amorphous Y60Ti30Ta10 oxide; ML-r²SCAN+rVV10 (remark: a learned potential made the glass); density: 5.28 g/cm³
AuGeNbO5 (#2); ML-r²SCAN+rVV10; static dielectric constant: 16.1
O4SiTi (#2), (001) slab; ML-r²SCAN; surface energy: 0.63 J/m²
Ca3SnTe4 (#65); ML-r²SCAN+rVV10; shear modulus: 26.6 GPa
Ag3S4Sb (#121), neutral silver-site vacancy (V_Ag), Ag-rich limit; ML-r²SCAN; formation energy: 0.79 eV
BeTe4Zn3 (#215), (100) slab, from the bulk band edges; ML-HSE06; ionization energy: 5.30 eV
Bi3GeInO9 (#4), (100) slab; ML-r²SCAN; surface energy: 0.70 J/m²
I4/mmm Ba3In2O6(001) on P63/mmc WSe2(0001); ML-r²SCAN+rVV10 with HSE06 band edges; valence offset (film less substrate): -0.30 eV
LaO6Tl3 (#11); ML-r²SCAN; formation energy: -1.50 eV per atom
Ge2Ta (#70), Ge_Ta–Ta_Ge double antisite, charge: 0; ML-r²SCAN; energy to exchange two nearby atoms: 3.83 eV
HfMoO6PV (#146); ML-r²SCAN+U; predicted band gap: 1.36 eV
B4CZr (#51); ML-r²SCAN; predicted band gap: 0.00 eV
Cu3Fe4O12U (#19); ML-r²SCAN+U and HSE06; electronic permittivity: 5.86
junction between AlP0.4375Sb0.5625 and In0.9375Al0.0625As grown on In0.5Al0.5As(001); ML-HSE06 with spin–orbit coupling (remark: this method failed a lab check); electron barrier from the first layer into the second: -0.77 eV
GaSb/In0.25Al0.375Ga0.375As0.25Sb0.75 on GaSb(001); ML-HSE06 with spin–orbit coupling (remark: this method failed a lab check); hole barrier from the first layer into the second: 0.26 eV
InNiTe7Y3 (#173); ML-r²SCAN; bulk modulus: 40.2 GPa